Surrogate-model predictions

According to ML-HSE06, the Ta-on-Sn substitution directly beside one Zn atom in place of a host Sn atom in litharge-type SnO has a binding energy (positive if they attract) (Ta_Sn(+1) + Zn_Sn(0) → Ta_Sn–Zn_Sn(+1)) of 0.15 eV.

According to estimated HSE06, the Be_C-Cu_i pair in cubic diamond (C) has a reaction energy gain for Be_C(-2) + Cu_i(+1) → Be_C–Cu_i(-1) of 3.87 eV.

According to ML-HSE06, the 1NN complex of one Mg atom in place of a host Cd atom with Ga on the Cd sublattice in zinc-blende CdTe in F-43m has a binding energy at E_F = mid-gap of 0.06 eV.

At the estimated HSE06 level, a nearest-neighbor pair of a N atom at an interstitial site and La replacing a Hf atom in monoclinic HfO2 shows a binding energy (positive if they attract) (La_Hf(-1) + N_i(0) → La_Hf–N_i(-1)) of 0.46 eV.

According to ML-predicted HSE06, the Se_O-Li_i complex in α-quartz SiO2 in P3221 has a binding energy for E_F pinned at mid-gap of -0.01 eV.

According to ML-estimated HSE06, C on Sc's site next to a vacancy of O in bixbyite Sc2O3 has a stabilization energy of the pair in C_Sc(-1) + v_O(0) → C_Sc–v_O(-1) of 1.75 eV.

At the ML-estimated HSE06 level, Li at a site normally held by Ga with an extra N atom between lattice sites as its nearest neighbour in β-Ga2O3 in C2/m shows an energy released by the reaction Li_Ga(0) + N_i(+2) → Li_Ga–N_i(+2) of 2.07 eV.

According to ML-predicted HSE06, a Sr atom occupying an Al site beside La at an Al site in α-Al2O3 has an energy released by the reaction La_Al(+1) + Sr_Al(+1) → La_Al–Sr_Al(+2) of 0.43 eV.

At the surrogate HSE06 level, the Ga_Ce-Sc_Ce complex in ceria (CeO2) in Fm-3m shows a Fermi-level-dependent binding energy at mid-gap of 0.21 eV.

According to ML-HSE06, substitutional Cl on the O site next to the K interstitial in cubic Y2O3 in Ia-3 has a neutral-state association energy of 0.7 eV.

According to ML-HSE06, the first-neighbour pair formed by the Y-on-Ga substitution and Ge at a site normally held by Ga in zinc-blende GaP has a neutral complex dissociation energy of 0.06 eV.

At the estimated HSE06 level, As on the N site paired with a Mn atom occupying an Al site in wurtzite AlN shows a binding energy (attraction positive) for As_N(0) + Mn_Al(+1) → As_N–Mn_Al(+1) of 1.36 eV.

At the estimated HSE06 level, the 1NN complex of the N interstitial with an interstitial F atom in HfZrO4 in Pc (an ordered alloy) shows a binding energy in the neutral charge state of 1.98 eV.

At the ML-HSE06 level, the P_Ge-Ti_Ge pair in germanium shows a reaction energy gain for P_Ge(+1) + Ti_Ge(0) → P_Ge–Ti_Ge(+1) of 0.24 eV.

At the ML-estimated HSE06 level, a complex of Ga on the La sublattice and Fe on the Al sublattice at nearest-neighbour separation in rhombohedral perovskite LaAlO3 shows an equilibrium binding energy at the conduction band's bottom of 0.05 eV.

At the ML-predicted HSE06 level, one H atom in an interstitial position as a nearest neighbour of one La atom in place of a host Si atom in HfSiO4 in I41/amd shows a binding energy when E_F lies at the conduction band's bottom of -0.01 eV.

According to ML-estimated HSE06, substitutional Y on the Mo site and one Se atom in place of a host S atom on neighbouring sites in bulk 2H-MoS2 has a reaction energy gain for Se_S(0) + Y_Mo(-1) → Se_S–Y_Mo(-1) of -0.01 eV.

According to ML-HSE06, Sb on C's site next to a vacancy of Si in 4H-SiC has a pair binding energy at total charge -1 of 4.7 eV.

According to ML-predicted HSE06, indium at a tin site next to substitutional molybdenum on the tin sublattice in cassiterite (SnO2) has a binding energy (positive if they attract) (Fermi level at the conduction band's bottom) of 0.46 eV.

At the estimated HSE06 level, an extra Zn atom between lattice sites paired with one Ta atom in place of a host Zn atom at nearest-neighbour distance in zinc-blende ZnTe shows a charge-conserving binding energy for Ta_Zn(+1) + Zn_i(0) → Ta_Zn–Zn_i(+1) of 0.61 eV.

According to ML-estimated HSE06, O on N's site next to interstitial Li in wurtzite GaN in P63mc has a binding energy (positive if they attract) (Fermi level at the conduction band's bottom) of -0.33 eV.

According to ML-HSE06, a nearest-neighbor pair of Ti on the Zn site and Al on the Ga site in InGaZnO4 in P2/m (an ordered alloy) has a neutral complex dissociation energy of 0.02 eV.

At the ML-predicted HSE06 level, C on Se's site next to Cl on Se's site in bulk 2H-WSe2 shows a binding energy with pair and constituents neutral of 1.4 eV.

At the ML-DFT-HSE06 level, a defect pair of interstitial vanadium and interstitial H in elemental silicon-I shows a pair binding energy (energy cost of separating the pair) for (H(i)-vanadium(i))^0 from H(i)^-1 + vanadium(i)^+1 of 1.86 eV.

According to ML-predicted HSE06, substitutional Be on the Mg sublattice paired with a Ti atom occupying a Mg site in rock-salt MgO has a pair binding energy (Be_Mg(0) + Ti_Mg(0) → Be_Mg–Ti_Mg(0)) of 0.44 eV.

At the ML-predicted HSE06 level, the P_O substitutional defect adjacent to Nb on the Zn sublattice in wurtzite ZnO shows a binding energy of the complex formed via Nb_Zn(+3) + P_O(-1) → Nb_Zn–P_O(+2) of 2.08 eV.

At the surrogate HSE06 level, a single Mo atom replacing W immediately neighbouring one F atom in place of a host S atom in tungstenite (WS2) in P63/mmc shows a defect-pair binding energy for F_S(-1) + Mo_W(0) → F_S–Mo_W(-1) of 0.12 eV.

At the estimated HSE06 level, the Si vacancy beside a B_Si substitution in β-Si3N4 shows a pair binding energy (B_Si(-1) + v_Si(-1) → B_Si–v_Si(-2)) of 0.19 eV.

According to surrogate HSE06, Sr on In's site next to a vacancy of O in bixbyite In2O3 has a binding energy (positive if they attract) (Sr_In(0) + v_O(+2) → Sr_In–v_O(+2)) of 0.58 eV.

According to ML-HSE06, F on O's site next to S on O's site in rutile GeO2 in P42/mnm has a binding energy at E_F = mid-gap of 0.26 eV.

At the surrogate HSE06 level, a complex of Mn in place of one B atom and a vacant N site in cubic BN shows a binding energy (positive if they attract) (Mn_B(+1) + v_N(+1) → Mn_B–v_N(+2)) of 1.7 eV.

According to ML-predicted HSE06, the P-on-Ga substitution with a single Si atom replacing Ga as its nearest neighbour in zinc-blende GaAs has a binding energy (positive if they attract) (between neutral defects) of 0.19 eV.